These calculated values have been blurred a little, so none is exact

Formula & Space group & System & Theory & Remark & Result \\
\hline
monoclinic HfO2 & P21/c & one Ba atom in place of a host Hf atom directly beside substitutional W on the Hf site & approximate HSE06 & - & binding energy (positive if they attract) (Ba_Hf(-1) + W_Hf(+2) → Ba_Hf–W_Hf(+1)) 1.12 eV \\
alpha-quartz SiO2 & P3221 & S occupying one O site adjacent to Zr on the Si sublattice & approximate HSE06 & S_O–Zr_Si(+3) may not be converged; S_O(+2) may not be converged; the host may rearrange around S_O(+2) & binding energy (positive if they attract) (Fermi level at the valence band's top) 2.91 eV \\